Calculated results with some random noise added

## monoclinic HfO₂, Zr_Hf–Sn_Hf complex
approximate HSE results
trap level Et − Ev (0/-2): 4.56 eV

## beta-Ga₂O₃ (C2/m), Hᵢ–Mg_Ga complex
approximate HSE results
pair binding energy for (Mg_Ga-Hᵢ)⁺¹ from Mg_Ga⁰ + Hᵢ⁺¹ (positive if bound): 0.07 eV

## monoclinic ZrO2 (P21/c), La on Zr's site next to Sr on Zr's site
approximate HSE results
remark: the host may rearrange around La_Zr–Sr_Zr(0); the host may rearrange around La_Zr–Sr_Zr(-1)
trap level Et − Ev (0/-1): 0.98 eV